# Estimates from a network trained on simulations for materials that may not exist (not simulated directly)

CsZn3Cd7Sb3As6 (P21/c)
functional: ML-DFT (r2SCAN)
ion-clamped dielectric constant: 16.1

Pb₂SF₂ (#139)
functional: ML-r2SCAN and r2SCAN+rVV10
ion-clamped dielectric constant: 6.64

LiYBaSe₃ (#63)
functional: ML-DFT (r2SCAN)
high-frequency dielectric constant ε∞ (r2SCAN): 5.56

TiGeO₄ (#88)
functional: ML-DFT (r2SCAN)
ion-clamped dielectric constant: 5.45

Bi₂K₃CsO₅ (#8)
functional: ML-hybrid DFT (HSE06)
ion-clamped dielectric constant: 3.10

Sn₃Ba₂O₈ (#166)
functional: ML-HSE06, on the structure from r2SCAN+U
ion-clamped dielectric constant: 3.40

TlTmSeSI₂ (#1)
functional: ML-r2SCAN and r2SCAN+rVV10
ion-clamped dielectric constant: 5.49

Sc₂Hf₂Li₃Si₄N₁₁ (#146)
functional: ML-DFT (r2SCAN)
ion-clamped dielectric constant: 5.65

TiAcLuRaO₆ (#216)
functional: ML-PBE0
ion-clamped dielectric constant: 4.50

TiGe₁₅H₆₄ (#1)
functional: ML-DFT (r2SCAN)
high-frequency dielectric constant ε∞ (r2SCAN): 2.75

AgTl₃F₆ (#12)
functional: ML-hybrid DFT (HSE06)
ion-clamped dielectric constant: 3.15

FeV2TeO7 (P-1)
functional: ML-r2SCAN+U and HSE06
ion-clamped dielectric constant: 4.88